# Estimates from a network trained on simulations for materials that may not exist

ML-r²SCAN+rVV10 and r²SCAN run on Ba4Si2SbSe4 (Cmc21) finished: summed IR intensity ΣI_IR = 2384 km/mol
ML-r²SCAN+rVV10 and r²SCAN run on BaSr₂Te₃ (P-3m1, #164) finished: summed IR intensity ΣI_IR = 962 km/mol
ML-r²SCAN+rVV10 and r²SCAN run on Si₂SbAs₃Se₈ (P4₂/mnm, #136) finished: summed IR intensity ΣI_IR = 4971 km/mol
ML-r²SCAN and HSE06 run on Ag4PdSe4O12 (Pnma) finished: summed IR intensity ΣI_IR = 8569 km/mol
ML-r²SCAN+rVV10 and r²SCAN run on InGeSe (Cm, #8) finished: summed IR intensity ΣI_IR = 413 km/mol
ML-r²SCAN+rVV10 and HSE06 run on RbAuUSe3 (Cmcm) finished: summed IR intensity ΣI_IR = 844 km/mol
ML-r²SCAN+rVV10 and r²SCAN run on Zr₅Si₄Sn₃S₂₄ (P2/m, #10) finished: summed IR intensity ΣI_IR = 12524 km/mol
ML-r²SCAN+U and HSE06 run on Ca₃Fe₂O₆ (I4/mmm, #139) finished: summed IR intensity ΣI_IR = 8976 km/mol